Estimated by a model fitted to DFT

formula & case & theory & remark & Ec − ε(0/-3) [eV] \\
\hline
monoclinic hafnium(IV) oxide & complex formed by a Be-on-Hf substitution and a N-on-O substitution & ML-hybrid DFT (HSE06) & shallow levels aren't counted & 2.94 \\